Machine-learning estimates for known or invented materials:

ML-r2SCAN+rVV10 gives SiC(111)B [F-43m] deposited on RbSmO2(10-14) [R-3m] (remark: this method failed a lab check) a work per unit area to separate the interface into two free surfaces of 1.92 J/m2.